# Machine-learning estimates for materials that may not exist

Y-Ni-Zn compound Y3Ni2Zn9 (Immm) by ML-r²SCAN -> reflectivity for light of wavelength 450 nm 53 %
ZrAu5P (P4/mmm) by ML-r²SCAN -> reflectivity for light of wavelength 450 nm 50 %
YRhCa4 (Cmcm) by ML-r²SCAN -> reflectivity for light of wavelength 450 nm 47 %
strontium germanide (SrGe3) (R-3m) by ML-r²SCAN -> reflectivity for light of wavelength 450 nm 60 %
ZnCd4InGa2 (P-42m) by ML-r²SCAN -> reflectivity for light of wavelength 450 nm 84 %
Pd-Cu-Ga compound Pd9CuGa2 (P4/mmm) by ML-r²SCAN -> reflectivity for light of wavelength 450 nm 60 %
Ca-Fe-Ga compound Ca4FeGa (C2/c) by ML-r²SCAN -> reflectivity for light of wavelength 450 nm 53 %
yttrium scandium zirconium arsenide (YScZr2As2) (I4mm) by ML-r²SCAN -> reflectivity for light of wavelength 450 nm 41 %
La-Rh-Pt compound La8RhPt5 (I-4) by ML-r²SCAN -> reflectivity for light of wavelength 450 nm 40 %
Ti-Ir-Zn compound Ti2Ir9Zn (P4/mmm) by ML-r²SCAN -> reflectivity for light of wavelength 450 nm 65 %
copper vanadium fluoride (CuVF2) (R-3m) by ML-r2SCAN+U+rVV10 -> reflectivity for light of wavelength 450 nm 37 %
aluminum zinc selenide (Al4Zn2Se) (C2/m) by ML-r²SCAN -> reflectivity for light of wavelength 450 nm 73 %
MgIn4SiRuAu26 (R-3m) by ML-r²SCAN -> reflectivity for light of wavelength 450 nm 58 %
Ba-La-Au-Al compound BaLaAu2Al2 (P-3m1) by ML-r²SCAN -> reflectivity for light of wavelength 450 nm 46 %
Ce3PtIn5 (P-62m) by ML-r²SCAN -> reflectivity for light of wavelength 450 nm 50 %
Sn20La4P9S3 (Cmcm) by ML-r²SCAN -> reflectivity for light of wavelength 450 nm 52 %
scandium nickel arsenide (Sc2NiAs) (P2_1/m) by ML-r²SCAN -> reflectivity for light of wavelength 450 nm 44 %
Y-Cu-Pb compound Y5CuPb3 (P6_3/mcm) by ML-r²SCAN -> reflectivity for light of wavelength 450 nm 45 %
copper gold gallium selenide (CuAuGa2Se4) (I-42m) by ML-r²SCAN -> reflectivity for light of wavelength 450 nm 27 %
Hf-Nb-Pd compound HfNb2Pd9 (I4/mmm) by ML-r²SCAN -> reflectivity for light of wavelength 450 nm 58 %
Zr4In2SO (Immm) by ML-r²SCAN -> reflectivity for light of wavelength 450 nm 52 %
Mo-Ir compound Mo5Ir (P-62m) by ML-r²SCAN -> reflectivity for light of wavelength 450 nm 62 %
AuBiMnCaSe6 (P3m1) by ML-r2SCAN+rVV10 -> reflectivity for light of wavelength 450 nm 39 %
strontium palladium phosphide (SrPdP) (C2/m) by ML-r2SCAN+rVV10 -> reflectivity for light of wavelength 450 nm 34 %
Ba3Rh4Ga4 (I-43m) by ML-r²SCAN -> reflectivity for light of wavelength 450 nm 44 %
Cu-Ni-Al compound Cu5Ni2Al2 (P-1) by ML-r²SCAN -> reflectivity for light of wavelength 450 nm 52 %
Ti4C2Te (Cmcm) by ML-r²SCAN -> reflectivity for light of wavelength 450 nm 42 %
nickel tin sulfide (Ni9Sn2S) (P4/mmm) by ML-r²SCAN -> reflectivity for light of wavelength 450 nm 51 %
Ba-Au-Zn compound BaAuZn (C2/m) by ML-r²SCAN -> reflectivity for light of wavelength 450 nm 51 %
Ca4Zn7F6 (Im-3m) by ML-r²SCAN -> reflectivity for light of wavelength 450 nm 49 %
barium iridium zinc arsenide (Ba2Ir3ZnAs4) (P-4m2) by ML-r²SCAN -> reflectivity for light of wavelength 450 nm 34 %
La3Cu9Zn2 (Immm) by ML-r²SCAN -> reflectivity for light of wavelength 450 nm 52 %